Machine-learning estimates, not calculations

According to estimated r2SCAN+rVV10, P6/mmm FeSn(0001) on F-43m HoAuSn(110) (remark: this method failed a lab check: work of separation) has an interfacial work of separation of 2.43 J/m^2. At the estimated r2SCAN+rVV10 level, a film of tetragonal Zr2Ni(110) on orthorhombic Zr3AlN(021) shows an interfacial work of separation of 3.52 J/m^2. According to estimated r2SCAN+rVV10, a film of rhombohedral RbErO2(10-14) on rhombohedral RbLaSe2(0001) has an interfacial work of separation of 0.34 J/m^2. According to estimated r2SCAN+rVV10, a film of hexagonal ThNi2(10-11) on cubic RbCl(110) (remark: this method failed a lab check: work of separation) has an interfacial work of separation of 0.48 J/m^2. At the estimated r2SCAN+rVV10 level, a film of orthorhombic TiSi(210) on cubic TmAu(100) shows an interfacial work of separation of 2.66 J/m^2. According to estimated r2SCAN+rVV10, a film of orthorhombic TiSi(110) on orthorhombic Ag2BaSnSe4(001) (remark: this method failed a lab check: work of separation) has an interfacial work of separation of 1.17 J/m^2. At the estimated r2SCAN+rVV10 level, a film of cubic ThN(111) on rhombohedral AlF3(0001) (remark: this method failed a lab check: work of separation) shows an interfacial work of separation of 1.91 J/m^2. At the estimated r2SCAN+rVV10 level, Ir(111)/MoN(0001) (remark: this method has passed no lab check, and failed one on pairs that react) shows an interfacial work of separation of 3.25 J/m^2. According to estimated r2SCAN+rVV10, a film of monoclinic Pt6Si5(001) on trigonal BaMg2Bi2(10-11) (remark: this method failed a lab check: work of separation) has an interfacial work of separation of 1.43 J/m^2. According to estimated r2SCAN+rVV10, a film of orthorhombic NiB(111) on hexagonal ZrNi3(10-10) has an interfacial work of separation of 4.24 J/m^2. According to estimated r2SCAN+rVV10, Fm-3m Co2MnSi(110) on I-42d MgGeP2(001) (remark: this method failed a lab check: work of separation) has an interfacial work of separation of 2.44 J/m^2. At the estimated r2SCAN+rVV10 level, Pm-3m Cu3Au(100) on Pm-3m SrTiO3(100) (remark: this method failed a lab check: work of separation) shows an interfacial work of separation of 1.98 J/m^2. According to estimated r2SCAN+rVV10, a film of orthorhombic SrZrO3(101) on cubic SiGe(110) has an interfacial work of separation of 1.17 J/m^2. According to estimated r2SCAN+rVV10, Ce(001) on LiF(001) (rock salt structure) (remark: this method failed a lab check: a work of adhesion's change between two substrates) has an interfacial work of separation of 0.37 J/m^2. According to estimated r2SCAN+rVV10, a film of hexagonal Mg(0001) on cubic Pt(100) has an interfacial work of separation of 4.49 J/m^2. According to estimated r2SCAN+rVV10, a film of hexagonal Hf(10-11) on trigonal PtS2(0001) (remark: this method failed a lab check: work of separation) has an interfacial work of separation of 3.31 J/m^2.